Note: every value here is a machine-learned estimate of the named method's result; none was calculated or measured. Some random noise has been added.

For the N_Ge substitutional defect and an interstitial Li atom on neighbouring sites in germanium (remark: all defects neutral), ML-HSE06 gives the defect-defect binding energy as about 1.1 eV.
Going by ML-HSE06, the binding energy (cost of moving the two defects far apart, all species neutral) for one Y atom in place of a host Si atom paired with the Al_Ge substitutional defect at nearest-neighbour distance in SiGe, ordered as zinc blende (the real alloy is random) should be 1.31 eV.
With the ML-HSE06 functional, the pair binding strength (energy by which the neutral pair lies below its separate neutral constituents) for the Ti interstitial next to interstitial Ag in Ge works out to about 1.06 eV.
With ML-HSE06, the pair binding energy (energy of the isolated neutral defects minus that of the neutral pair) for Mn on the Ge sublattice as a nearest neighbour of one S atom in an interstitial position in SiGe (F-43m) is 1.7 eV.
Question: For a complex of the Zr_i defect and Br occupying one Ge site at nearest-neighbour separation in SiGe (F-43m), what is the pair stabilization energy (energy saved by combining two neutral defects into a neutral complex) in ML-HSE06? Answer: 2.3 eV.
For reference, the ML-HSE06 pair stabilization energy (energy saved by combining two neutral defects into a neutral complex) for the nearest-neighbour pair of Bi occupying one Ge site and interstitial Na in germanium is about -0.2 eV.
The ML-HSE06 data give the defect binding energy (pair and separate parts all uncharged, positive means bound) for the N_i defect directly beside an interstitial Al atom in SiGe (F-43m) as 2.6 eV.
For a single Co interstitial held at a complex of one vacancy and three Sb on adjoining lattice sites in germanium, ML-HSE06 gives the interstitial trapping energy (energy before capture minus energy after, neutral charge states throughout) as 2.34 eV.
